formula	symmetry	method	bulk modulus B [GPa]
Ba3Sn11	Immm	ML-r2SCAN	36